Within ML-RPBE, the (010) surface of alpha-ThNi2P2 is found to have an adsorption energy of Cl by RPBE of -2.02 eV.

Within an ML model of a dielectric-dependent hybrid+SOC, an AgNbO3/LaIn0.5Al0.5O3 heterostructure, strained to CaTiO3 (001) (remark: this method failed a lab check) is found to have an electron barrier from the first layer into the second of 3.27 eV.

Within ML-r2SCAN with hybrid band edges, amorphous B0.7La0.3O1.5 on InP (remark: a learned potential made the glass; this method failed a lab check) is found to have an electron barrier of 3.81 eV.

Within an ML model of a dielectric-dependent hybrid+SOC, a β-Al0.25In0.25Ga1.5O3/β-Ga0.75Al1.25O3 heterostructure, strained to β-Al0.75Ga1.25O3 (010) (remark: this method failed a lab check) is found to have a hole barrier from the first layer into the second of 0.11 eV.

Within ML-rev-vdW-DF2, Nb5Se2 (space group I4/mmm) is found to have a predicted band gap of 0.00 eV.

Mg2TiGeP4O16 (space group P-1) was studied in ML-r2SCAN, where its predicted band gap equals 3.04 eV.

Within ML-r2SCAN+rVV10, wurtzite BSb (remark: without LO-TO splitting) is found to have a highest zone-center phonon frequency of 677 cm⁻¹.

LiV3MoC6 (space group Fmmm) was studied in ML-r2SCAN, where its resistivity at 300 K equals 53 μΩ cm.

YPdIn (space group Pnma) was studied in ML-r2SCAN, where its formation energy equals -0.87 eV per atom.

The (201) surface of HfAlB4 (space group Cmmm) was studied in ML-r2SCAN, where its work function equals 4.33 eV.

amorphous Zn55As26Si19 oxide was studied in ML-r2SCAN+rVV10 (remark: a learned potential made the glass), where its Young's modulus equals 74 GPa.

Within ML-r2SCAN+rVV10, Cu4GeS2F4 (space group P4/mnc) (remark: without LO-TO splitting) is found to have a highest zone-center phonon frequency of 567 cm⁻¹.